Surrogate-model predictions

formula  space group  case  method  result
monoclinic ZrO2  -  F_i-O_i pair  estimated HSE06  stabilization energy of the pair in F_i(-1) + O_i(-2) → F_i–O_i(-3) 0.08 eV
2H-MoS2  P63/mmc  Cl_i-O_i complex  estimated HSE06  binding energy (positive if they attract) (Cl_i(+1) + O_i(0) → Cl_i–O_i(+1)) 0.46 eV
β-Ga2O3  -  complex of an extra Co atom between lattice sites and P substituting for O at nearest-neighbour separation  surrogate HSE06  fixed-charge binding energy for P_O(+3) + Co_i(+2) → P_O–Co_i(+5) -1.33 eV
wurtzite AlN  P63mc  interstitial Cl beside K on the Al site  ML-predicted HSE06  neutral complex dissociation energy 3.15 eV